These calculated values have been blurred a little, so none is exact

## c-Si, S-C pair (S_{Si}–C_{i})
approximate HSE06 results
remark: S_Si–C_i can rearrange into a lower defect
binding energy of the complex (p-type limit, E_F = E_v, positive = bound): 0.92 eV

## ferroelectric orthorhombic HfO2, Sc-Sr pair (Sc_{Hf}–Sr_{Hf})
approximate HSE06 results
binding energy of the complex (Sc_{Hf}′ + Sr_{Hf}′′ → (Sc_{Hf}-Sr_{Hf})′′′, positive = bound): -0.39 eV

## rhombohedral perovskite AlLaO3, Ca-N pair (Ca_{La}–N_{O})
approximate HSE06 results
binding energy of the complex (Ca_{La}′ + N_{O}^{••••} → (Ca_{La}-N_{O})^{•••}, positive = bound): 1.5 eV

## corundum (Al2O3), Cl-F pair (Cl_{O}–F_{O})
approximate HSE06 results
binding energy of the complex (neutral pair from neutral constituents, positive = bound): 2.38 eV